Rough figures, taken from calculations and perturbed at random

We ran approximate HSE06 on Zr-site Y paired with Zr-site Ta in m-zirconium(IV) oxide and found that its charge-state transition level (0/1-) referenced to the VBM is 5.06 eV.

When Hf-site Nb paired with O-site C in monoclinic hafnium(IV) oxide [P21/c, No. 14] is calculated with approximate HSE06, the charge-state transition level (2+/1-) referenced to the VBM is 2.83 eV.